Machine-learning estimates, not calculations

3C-SiC (F-43m, No. 216), interstitial vanadium diffusion, +3 charge state by surrogate DFT-r2SCAN => migration barrier 3.01 eV